Estimated by a model fitted to DFT

Compound & Symmetry & System & Theory & Migration barrier [eV] \\
\hline
ZrO2 & P42/nmc & Pd migration by the interstitial mechanism, tetragonal, charge +1 & estimated r2SCAN & 1.28 \\
GaN & P63mc & Br migration by the interstitial mechanism, wurtzite, charge +3 & ML-estimated r2SCAN & 1.35 \\
zinc-blende GaAs & F-43m, No. 216 & Cr interstitial migration, charge state 0 & ML-predicted r2SCAN & 0.57 \\
zinc-blende GaP & F-43m, No. 216 & diffusion of Ga-site B via Ga vacancies, charge state -3 & estimated r2SCAN & 2.36 \\
α-quartz GeO2 & P3121, No. 152 & Mo interstitial migration, charge state +2 & ML-predicted r2SCAN & 1.14 \\
fluorite-type CaF2 & Fm-3m, No. 225 & diffusion of Ca-site Ta via Ca vacancies, charge state +1 & ML-HSE06 & 3.07 \\
diamond-cubic C & Fd-3m, No. 227 & Cl interstitial migration, charge state 0 & surrogate r2SCAN & 1.86 \\
InP & F-43m & vanadium migration by the interstitial mechanism, zinc-blende, charge +4 & ML-HSE06 & 2.05 \\
β-Ga2O3 & C2/m, No. 12 & In interstitial migration, charge state +1 & surrogate r2SCAN & 0.94 \\
corundum Al2O3 & R-3c, No. 167 & Se interstitial migration, charge state +2 & ML-predicted HSE06 & 2.45 \\
zinc-blende GaSb & F-43m, No. 216 & diffusion of Ga-site Ca via Ga vacancies, charge state +2 & surrogate HSE06 & 1.82 \\
bixbyite Y2O3 & Ia-3, No. 206 & Mn interstitial migration, charge state +4 & ML-estimated r2SCAN & 1.65 \\
Si2N2O & Cmc21 & vanadium migration by the interstitial mechanism, orthorhombic, charge 0 & ML-predicted r2SCAN & 0.68 \\
ordered zinc-blende In0.5Ga0.5As & P-4m2, No. 115 & Sn interstitial migration, charge state 0 & ML-r2SCAN & 0.56 \\
HfO2 & Pca21 & Sc migration by the interstitial mechanism, polar orthorhombic, charge +3 & ML-HSE06 & 2.64 \\
zinc-blende BAs & F-43m, No. 216 & Mn interstitial migration, charge state +1 & ML-estimated r2SCAN & 2.01 \\
3C-SiC & F-43m, No. 216 & diffusion of Si-site Ca via Si vacancies, charge state +2 & ML-estimated HSE06 & 5.93 \\
orthorhombic NiSi & Pnma, No. 62 & diffusion of Si-site Mo via Si vacancies & ML-r2SCAN & 1.86 \\
In2O3 & Ia-3 & Sb migration by the vacancy mechanism, bixbyite, on In's site, paired with a vacancy of In, charge -1 & estimated HSE06 & 2.83 \\
HfSiO4 & I41/amd & Mo migration by the interstitial mechanism, zircon-type, charge 0 & ML-predicted r2SCAN & 0.86 \\
rutile SnO2 & P42/mnm, No. 136 & Br interstitial migration, charge state +3 & estimated HSE06 & 1.17 \\
zinc-blende AlAs & F-43m, No. 216 & diffusion of As-site Se via As vacancies, charge state -2 & ML-estimated HSE06 & 2.92 \\
zinc-blende BN & F-43m, No. 216 & La interstitial migration, charge state +3 & ML-r2SCAN & 2.93 \\
wurtzite ZnO & P63mc, No. 186 & Si interstitial migration, charge state +2 & ML-predicted r2SCAN & 0.99 \\
ZnSe & F-43m & Hf migration by the interstitial mechanism, zinc-blende, charge +2 & ML-HSE06 & 1.53 \\
fcc Rh & Fm-3m, No. 225 & diffusion of Rh-site Bi via Rh vacancies & surrogate r2SCAN & 2.02 \\
fluorite-type CoSi2 & Fm-3m, No. 225 & diffusion of Si-site Li via Si vacancies & ML-r2SCAN & 1.67 \\
anatase TiO2 & I41/amd, No. 141 & Sb interstitial migration, charge state +1 & ML-predicted r2SCAN & 1.05 \\
La2O3 & P-3m1 & Co migration by the interstitial mechanism, hexagonal, charge +3 & surrogate r2SCAN & 1.71 \\
diamond-cubic Si & Fd-3m, No. 227 & Ag interstitial migration, charge state +2 & surrogate r2SCAN & 0.59 \\
bixbyite Sc2O3 & Ia-3, No. 206 & diffusion of Sc-site Ca via Sc vacancies, charge state -4 & ML-predicted r2SCAN & 2.59 \\
WSe2 & P63/mmc & F migration by the interstitial mechanism, bulk 2H, charge +1 & estimated r2SCAN & 1.37 \\